Neural-network predictions for possibly hypothetical materials.

Q: What does ML-r²SCAN+rVV10 give for I41/amd GdVO4(110) on top of I-42d SiO2(001) (remark: this method failed a lab check)?
A: The work per unit area to separate the interface into two free surfaces is 2.06 J/m^2.

Task: estimate the ML-r²SCAN+rVV10 result for triclinic Be3Cd2SSe4 in #1.
Answer: shear modulus G 33.7 GPa

Q: What does ML-DFT-r2SCAN give for orthorhombic MoPd in #59?
A: The E_f is 0.00 eV atom⁻¹.

Q: What does an ML model of a learned potential give for amorphous Sr56Si26Mg18 oxynitride with 23% N?
A: The density (d) is 3.90 g/cm3.

Task: estimate the ML-DFT-HSE06 result for a lead atom occupying a thallium lattice site in monoclinic BSe3Tl3 in #11 (remark: further charges may be stable).
Answer: (0/1+) CTL above the VBM 1.21 eV

Q: What does ML-DFT-r2SCAN give for trigonal Ag9Li3Te2 in #147?
A: The orientation-averaged linear expansion coefficient α(300 K) is 25.7 10⁻⁶/K.

Task: estimate the ML-DFT-r2SCAN result for MgCd2GeTe2S2 in P-1.
Answer: ion-clamped dielectric constant (r²SCAN) 8.1

Task: estimate the ML-r²SCAN+rVV10 with HSE06 band edges result for the Tl(0001)/PbI2 monolayer contact (remark: this method failed a lab check).
Answer: barrier height Φ_Bn -0.43 eV